Estimated by a model fitted to DFT

Within ML-predicted HSE06, Fe on Hf's site next to Na on Hf's site in monoclinic HfO2 (P21/c) is found to have a binding energy (positive if they attract) (Fe_Hf(0) + Na_Hf(-1) → Fe_Hf–Na_Hf(-1)) of 0.75 eV.
Be replacing Si neighboring Zn replacing C in 4H-silicon carbide was studied in ML-predicted HSE06, where its binding energy (positive if they attract) (Be_Si(0) + Zn_C(+2) → Be_Si–Zn_C(+2)) equals 3.01 eV.